1. InP/In0.125Al0.875As0.8125Sb0.1875 on InP(001): ML-HSE06 + spin-orbit coupling (remark: this method failed a lab check) electron barrier from the first layer into the second 0.52 eV
2. Cd0.625Mg0.375S0.4375Se0.5625/Zn0.625Cd0.375S0.5Te0.5 interface, pseudomorphic on InP(001): ML-HSE06 + spin-orbit coupling (remark: this method failed a lab check) electron barrier from the first layer into the second 0.31 eV
3. AlP/In0.4375Al0.125Ga0.4375As interface, pseudomorphic on GaAs(001): ML-HSE06 + spin-orbit coupling (remark: this method failed a lab check) electron barrier from the first layer into the second 0.12 eV
4. Al0.1875In0.8125As/In0.6875Ga0.3125As0.125Sb0.875 interface, pseudomorphic on GaSb(001): ML-HSE06 + spin-orbit coupling (remark: this method failed a lab check) electron barrier from the first layer into the second 0.35 eV
5. In0.4375Al0.5625As0.625P0.375/In0.625Al0.25Ga0.125As interface, pseudomorphic on InP(110): ML-HSE06 + spin-orbit coupling (remark: this method failed a lab check) electron barrier from the first layer into the second -0.43 eV
6. Ga0.5625In0.4375As/GaP0.5As0.5 interface, pseudomorphic on GaAs(001): ML-HSE06 + spin-orbit coupling (remark: this method failed a lab check) electron barrier from the first layer into the second 0.61 eV
7. Ga0.75In0.25P/Mg0.25Zn0.75Te interface, pseudomorphic on ZnTe(001): ML-HSE06 + spin-orbit coupling (remark: this method failed a lab check) electron barrier from the first layer into the second 1.03 eV
8. In0.3125Ga0.6875As0.75Sb0.25/Hg0.125Cd0.75Mg0.125S interface, pseudomorphic on InP(110): ML-HSE06 + spin-orbit coupling (remark: this method failed a lab check) electron barrier from the first layer into the second -0.13 eV
9. In0.375Al0.625As0.25Sb0.75/In0.125Al0.875As0.125Sb0.875 interface, pseudomorphic on InP(001): ML-HSE06 + spin-orbit coupling (remark: this method failed a lab check) electron barrier from the first layer into the second -0.07 eV
10. Hg0.125Cd0.875S0.9375Se0.0625/GaAs0.5Sb0.5 on GaAs(001): ML-HSE06 + spin-orbit coupling (remark: this method failed a lab check) electron barrier from the first layer into the second 0.84 eV
11. AlP/Al0.8125In0.1875As interface, pseudomorphic on GaAs(001): ML-HSE06 + spin-orbit coupling (remark: this method failed a lab check) electron barrier from the first layer into the second 0.50 eV
12. AlP/In0.125Ga0.875As0.8125P0.1875 interface, pseudomorphic on GaAs(110): ML-HSE06 + spin-orbit coupling (remark: this method failed a lab check) electron barrier from the first layer into the second 0.17 eV
13. Sn0.03125Ge0.96875/Al0.3125In0.6875As interface, pseudomorphic on Ge(001): ML-HSE06 + spin-orbit coupling (remark: this method failed a lab check) electron barrier from the first layer into the second -0.08 eV
14. Ga0.375In0.625As/In0.0625Al0.5625Ga0.375As0.5Sb0.5 interface, pseudomorphic on InP0.75Sb0.25(001): ML-HSE06 + spin-orbit coupling (remark: this method failed a lab check) electron barrier from the first layer into the second 1.01 eV
15. AlP0.6875As0.3125/Ga0.375In0.625P interface, pseudomorphic on GaAs(110): ML-HSE06 + spin-orbit coupling (remark: this method failed a lab check) electron barrier from the first layer into the second 0.14 eV
16. Al0.1875Ga0.8125N/In0.3125Al0.5625Ga0.125N on GaN(0001): ML-HSE06 + spin-orbit coupling (remark: this method failed a lab check) electron barrier from the first layer into the second -0.53 eV
17. GaP0.25As0.75/AlP0.125As0.875 interface, pseudomorphic on In0.75Ga0.25As(001): ML-HSE06 + spin-orbit coupling (remark: this method failed a lab check) electron barrier from the first layer into the second 0.28 eV
18. GaSb0.375As0.625/In0.5Al0.5As0.75P0.25 interface, pseudomorphic on InP(001): ML-HSE06 + spin-orbit coupling (remark: this method failed a lab check) electron barrier from the first layer into the second 0.25 eV
19. InP0.25As0.75/In0.625Al0.375As0.3125P0.6875 interface, pseudomorphic on InAs(001): ML-HSE06 + spin-orbit coupling (remark: this method failed a lab check) electron barrier from the first layer into the second 0.64 eV
20. In0.5625Ga0.4375As/Hg0.6875Cd0.3125S0.8125Te0.1875 on InP(001): ML-HSE06 + spin-orbit coupling (remark: this method failed a lab check) electron barrier from the first layer into the second -0.47 eV
21. In0.25Ga0.75As0.75Sb0.25/In0.1875Al0.8125As0.75Sb0.25 interface, pseudomorphic on GaSb(110): ML-HSE06 + spin-orbit coupling (remark: this method failed a lab check) electron barrier from the first layer into the second 0.86 eV
22. Cd0.875Hg0.125S/In0.375Al0.625As0.4375Sb0.5625 interface, pseudomorphic on In0.4375Al0.5625As(110): ML-HSE06 + spin-orbit coupling (remark: this method failed a lab check) electron barrier from the first layer into the second 0.91 eV
23. Ge0.8125Si0.1875/Ge0.21875Si0.78125 interface, pseudomorphic on Si(001): ML-HSE06 + spin-orbit coupling (remark: this method failed a lab check) electron barrier from the first layer into the second -0.23 eV
24. GaSb0.75As0.25/GaSb0.5As0.5 interface, pseudomorphic on GaAs(001): ML-HSE06 + spin-orbit coupling (remark: this method failed a lab check) electron barrier from the first layer into the second 0.01 eV
25. In0.125Al0.3125Ga0.5625P/Si0.125Ge0.875 on GaAs(110): ML-HSE06 + spin-orbit coupling (remark: this method failed a lab check) electron barrier from the first layer into the second -0.17 eV
26. Cd0.8125Zn0.1875Se/Ga0.4375In0.5625As interface, pseudomorphic on InP(110): ML-HSE06 + spin-orbit coupling (remark: this method failed a lab check) electron barrier from the first layer into the second -0.09 eV
27. Ge0.6875Si0.3125/Ge0.53125Si0.46875 interface, pseudomorphic on Si(001): ML-HSE06 + spin-orbit coupling (remark: this method failed a lab check) electron barrier from the first layer into the second -0.06 eV
28. Al0.1875In0.8125P/GaSb0.125As0.875 interface, pseudomorphic on GaAs(110): ML-HSE06 + spin-orbit coupling (remark: this method failed a lab check) electron barrier from the first layer into the second -0.11 eV
29. Al0.9375Ga0.0625As0.5625P0.4375/Ga0.1875Al0.8125P interface, pseudomorphic on AlAs0.8125Sb0.1875(001): ML-HSE06 + spin-orbit coupling (remark: this method failed a lab check) electron barrier from the first layer into the second -0.16 eV
30. In0.9375Ga0.0625As0.9375Sb0.0625/Zn0.25Mg0.75Se0.75Te0.25 interface, pseudomorphic on InP(001): ML-HSE06 + spin-orbit coupling (remark: this method failed a lab check) electron barrier from the first layer into the second 1.14 eV
31. Ga0.6875In0.3125As/Ga0.25Al0.75As interface, pseudomorphic on AlAs0.71Sb0.29(110): ML-HSE06 + spin-orbit coupling (remark: this method failed a lab check) electron barrier from the first layer into the second 0.71 eV
32. ZnO/Mg0.25Zn0.75O on Cd0.125Zn0.875O(0001): ML-HSE06 + spin-orbit coupling (remark: this method failed a lab check) electron barrier from the first layer into the second 0.34 eV